README: all listed values are machine-learned estimates of what the stated method would give and should not be cited as calculations or measurements. Some random noise has been added.

In the case of an Y–Au defect pair (Y$_{Ge}$–Au$_{i}$) in zinc blende Si$_{0.5}$Ge$_{0.5}$ (alloy in an ordered configuration), the pairing energy (positive = bound) for neutral pair from neutral constituents from ML-hybrid DFT (HSE06) is about 2.7 eV.
Based on ML-hybrid DFT (HSE06), the binding energy of the added interstitial for a complex of one vacancy and four N on adjoining lattice sites in α-germanium after capturing an interstitial Co atom (remark: all defects neutral) is estimated at 0.48 eV.
As for the B–Cr complex (B_i–Cr_Si) in zinc-blende SiGe (alloy in an ordered configuration), the binding energy (isolated defects minus complex) for neutral defects with ML-hybrid DFT (HSE06) comes out at 2.5 eV.
The total binding energy (fully separated minus clustered, neutral charge states throughout) for a single InBe3V defect in α-Ge, according to ML-hybrid DFT (HSE06), is 2.2 eV.
The ML-hybrid DFT (HSE06) functional places the binding energy (neutral defects, isolated defects minus complex) for the Ru_i–V_Ge center in zinc blende SiGe (ordered alloy) at 3.1 eV.
For the pairing energy (neutral defects, energy cost of separating the pair) for interstitial Ag next to interstitial Ag in diamond-cubic Ge (Fd-3m), the ML-hybrid DFT (HSE06) value is 1.0 eV.
Property: binding energy (positive if they attract) (between neutral defects); system: an Al–Al defect pair (Al_Ge–Al_i) in zincblende SiGe (alloy with ordered site occupancy); ML-hybrid DFT (HSE06) value: 1.6 eV.
In the ML-hybrid DFT (HSE06) description of the Nb_Ge–Mg_Ge complex in Ge, the binding energy E_b (neutral pair from neutral constituents, energy released on pairing) is 2.2 eV.
The ML-hybrid DFT (HSE06) value of the binding energy (positive if they attract) (between neutral defects) for the palladium-niobium pair (Pd_{i}–Nb_{Si}) in diamond cubic Si is 1.6 eV.
For the complex formed by gallium replacing silicon and cobalt in an interstitial position (Ga<sub>Si</sub>–Co<sub>i</sub>) in zincblende SiGe (ordered alloy), the ML-hybrid DFT (HSE06) binding energy for neutral defects (positive = bound) is 1.14 eV.
The ML-hybrid DFT (HSE06) result for the total vacancy-dopant binding energy of a complex of one vacancy and three Bi on adjoining lattice sites in Si-I (remark: all defects neutral) is about 5.1 eV.
For the vacancy-dopant cluster GaSiV in diamond-cubic Ge (Fd-3m) (remark: all defects neutral), the cumulative binding energy at the ML-hybrid DFT (HSE06) level of theory is 0.51 eV.
Estimated Eb (neutral pair from neutral constituents, > 0 is attractive) for the complex formed by a Se-for-Ge substitution and a P-for-Ge substitution in zinc-blende SiGe (an ordered alloy) (ML-hybrid DFT (HSE06)): 0.90 eV.
For the Co_i defect attached to a dopant-vacancy complex of composition P2V in diamond cubic Si (#227), we find the ML-hybrid DFT (HSE06) incremental binding energy (separate cluster and interstitial minus the combined complex, all neutral) to be 3.5 eV.
For substitutional Zn adjacent to substitutional Sr in diamond-cubic Ge (Fd3̄m, #227), the E_bind for neutral pair from neutral constituents (positive if bound) expected from ML-hybrid DFT (HSE06) is about 1.7 eV.
For interstitial Al next to interstitial Fe in zinc-blende SiGe (F-43m, an ordered alloy), we find the ML-hybrid DFT (HSE06) binding energy (positive if they attract) (between neutral defects) to be 1.29 eV.
